Estimates for ideal, clean interfaces

Q: What does ML-predicted r2SCAN+rVV10 give for Pm-3m TbHg(111) on a Pm-3m LaSn3(111) substrate?
A: The work of separation is 1.82 J/m².